# Properties predicted by machine learning

We ran ML-r2SCAN with hybrid band edges on amorphous Al0.5Tb0.5O1.09N0.27 on GaN (remark: a learned potential made the glass; this method failed a lab check; 4f levels left out) and found that its electron barrier is 1.6 eV.

We ran ML-r2SCAN with hybrid band edges on the Hf0.8Ti0.2O2/1L WS2 interface (remark: a learned potential made the glass; this method failed a lab check) and found that its electron barrier is 1.3 eV.

We ran ML-r2SCAN with hybrid band edges on amorphous Hf2Y2O7 on monolayer WSe2 (remark: a learned potential made the glass; this method failed a lab check) and found that its electron barrier is 2.3 eV.

We ran ML-r2SCAN with hybrid band edges on the Er0.6Si0.4O1.46N0.16/GaN interface (remark: a learned potential made the glass; this method failed a lab check; 4f levels left out) and found that its electron barrier is 2.4 eV.

When the Y0.7B0.3O1.5/Ge interface is calculated with ML-r2SCAN with hybrid band edges (remark: a learned potential made the glass; this method failed a lab check), the electron barrier is 3.0 eV.

When amorphous Al0.7Si0.3O1.65 on InSb is calculated with ML-r2SCAN with hybrid band edges (remark: a learned potential made the glass; this method failed a lab check), the electron barrier is 4.0 eV.

We ran ML-r2SCAN with hybrid band edges on the SiO1.22N0.52/1L MoS2 interface (remark: a learned potential made the glass; this method failed a lab check) and found that its electron barrier is 2.7 eV.

When amorphous La0.5Sc0.5O0.91N0.39 on monolayer WS2 is calculated with ML-r2SCAN with hybrid band edges (remark: a learned potential made the glass; this method failed a lab check), the electron barrier is 2.5 eV.

We ran ML-r2SCAN with hybrid band edges on amorphous Sc0.6Si0.4O1.03N0.44 on 4H-SiC (remark: a learned potential made the glass; this method failed a lab check) and found that its electron barrier is 1.1 eV.

We ran ML-r2SCAN with hybrid band edges on amorphous Zr0.7Y0.3O1.85 on monolayer MoS2 (remark: a learned potential made the glass; this method failed a lab check) and found that its electron barrier is 2.5 eV.

When the Al0.6Si0.4O0.38N0.88/4H-SiC interface is calculated with ML-r2SCAN with hybrid band edges (remark: a learned potential made the glass; this method failed a lab check), the electron barrier is 1.0 eV.

We ran ML-r2SCAN with hybrid band edges on amorphous Nb0.7La0.3O2.2 on GaAs (remark: a learned potential made the glass; this method failed a lab check) and found that its electron barrier is 1.0 eV.

When the Tb0.7Ba0.3O0.98N0.25/GaN interface is calculated with ML-r2SCAN with hybrid band edges (remark: a learned potential made the glass; this method failed a lab check; 4f levels left out), the electron barrier is 0.8 eV.

We ran ML-r2SCAN with hybrid band edges on the Pr2Si2O7/InGaAs2 interface (remark: a learned potential made the glass; this method failed a lab check; 4f levels left out) and found that its electron barrier is 3.5 eV.

When the La0.9Al0.1O1.5/GaSb interface is calculated with ML-r2SCAN with hybrid band edges (remark: a learned potential made the glass; this method failed a lab check), the electron barrier is 2.4 eV.

When the TiSe1.45N0.36/1L WSe2 interface is calculated with ML-r2SCAN with hybrid band edges (remark: a learned potential made the glass; this method failed a lab check), the electron barrier is 0.1 eV.

When the La0.7Y0.3O1.29N0.14/Si interface is calculated with ML-r2SCAN with hybrid band edges (remark: a learned potential made the glass; this method failed a lab check), the electron barrier is 1.3 eV.

We ran ML-r2SCAN with hybrid band edges on the Sn0.9Ba0.1O1.9/1L MoTe2 interface (remark: a learned potential made the glass; this method failed a lab check) and found that its electron barrier is -1.3 eV.

We ran ML-r2SCAN with hybrid band edges on the Hf0.6Zr0.4O2/AlGaAs2 interface (remark: a learned potential made the glass; this method failed a lab check) and found that its electron barrier is 1.1 eV.

We ran ML-r2SCAN with hybrid band edges on the Al0.5Ti0.5O1.07N0.46/GaSb interface (remark: a learned potential made the glass; this method failed a lab check) and found that its electron barrier is 0.9 eV.

We ran ML-r2SCAN with hybrid band edges on amorphous Al0.5B0.5S0.33N0.78 on GaN (remark: a learned potential made the glass; this method failed a lab check) and found that its electron barrier is 2.1 eV.

When the In2O3/SiGe3 interface is calculated with ML-r2SCAN with hybrid band edges (remark: a learned potential made the glass; this method failed a lab check), the electron barrier is -1.2 eV.

When the B0.5Ga0.5O0.91N0.39/4H-SiC interface is calculated with ML-r2SCAN with hybrid band edges (remark: a learned potential made the glass; this method failed a lab check), the electron barrier is 0.7 eV.

We ran ML-r2SCAN with hybrid band edges on the Ta0.8Zr0.2O2.4/1L WSe2 interface (remark: a learned potential made the glass; this method failed a lab check) and found that its electron barrier is 0.4 eV.

When the Mg0.8Hf0.2O1.2/GaN interface is calculated with ML-r2SCAN with hybrid band edges (remark: a learned potential made the glass; this method failed a lab check), the electron barrier is 1.2 eV.

When the Ti0.7Ta0.3O1.56N0.39/GaN interface is calculated with ML-r2SCAN with hybrid band edges (remark: a learned potential made the glass; this method failed a lab check), the electron barrier is 0.4 eV.

When the Si0.9Zn0.1O1.9/Si interface is calculated with ML-r2SCAN with hybrid band edges (remark: a learned potential made the glass; this method failed a lab check), the electron barrier is 2.6 eV.

When the ErPrO3/1L WSe2 interface is calculated with ML-r2SCAN with hybrid band edges (remark: a learned potential made the glass; this method failed a lab check; 4f levels left out), the electron barrier is 2.8 eV.

When the Sr0.8Al0.2O1.1/Si interface is calculated with ML-r2SCAN with hybrid band edges (remark: a learned potential made the glass; this method failed a lab check), the electron barrier is 1.2 eV.

When the Ta0.9Y0.1O2.4/GaN interface is calculated with ML-r2SCAN with hybrid band edges (remark: a learned potential made the glass; this method failed a lab check), the electron barrier is 1.3 eV.

When the Zr0.8Si0.2O1.71N0.19/1L WS2 interface is calculated with ML-r2SCAN with hybrid band edges (remark: a learned potential made the glass; this method failed a lab check), the electron barrier is 1.4 eV.

When the Sc0.7Al0.3O1.5/InP interface is calculated with ML-r2SCAN with hybrid band edges (remark: a learned potential made the glass; this method failed a lab check), the electron barrier is 2.8 eV.